Predictions of a model fitted to DFT (not calculations).

Task: estimate the ML-r2SCAN with hybrid band edges result for an amorphous Zn0.5Zr0.5O0.91N0.39 gate dielectric on 4H-SiC (remark: a learned potential made the glass; this method failed a lab check).
Answer: electron barrier -0.42 eV

Q: What does ML-r2SCAN meta-GGA give for CaB4O7 (Aem2)?
A: The mean electron effective mass is 1.27 electron masses.

Q: What does ML-r2SCAN, quasi-harmonic to first order give for Mn4 N5 Ta2 (C2/m)?
A: The mean linear thermal expansion at 300 K by r2SCAN is 7.8 10⁻⁶/K.

Task: estimate the ML-r2SCAN meta-GGA result for N5 Sc1 W2 (P21/c).
Answer: hole mass 1.75 m_e

Q: What does ML-r2SCAN meta-GGA give for Cr6 La1 Si6 (Amm2)?
A: The predicted band gap is 0.00 eV.

Task: estimate the ML-r2SCAN meta-GGA result for Fe3 Si2 W1 (C2/m).
Answer: shear modulus 128 GPa

Task: estimate the ML-r2SCAN+rVV10 with HSE06 band edges result for the platinum(111)/monolayer palladium diselenide contact (remark: this method failed a lab check).
Answer: electron barrier 1.05 eV

Q: What does ML-HSE06 hybrid DFT give for a zirconium vacancy defect in O9 Pt3 Ti2 Zr1 (Cm) (remark: further charges may be stable)?
A: The transition level above valence band (+1/0) is 0.20 eV.

Q: What does ML-r2SCAN meta-GGA give for Sc4PdCe3 (P4/mmm)?
A: The bulk modulus is 50.2 GPa.

Task: estimate the ML-r2SCAN meta-GGA result for Ac2 B10 Zn1 (I4/mmm).
Answer: predicted band gap 0.00 eV

Task: estimate the ML-r2SCAN meta-GGA result for titanium dissolved at low concentration in zirconium (P63/mmc).
Answer: heat of solution from its element 0.26 eV

Task: estimate the ML-r2SCAN+rVV10 result for sodium(110)/quartz-type germanium dioxide (0001) (remark: this method failed a lab check).
Answer: work of separation 0.87 J/m²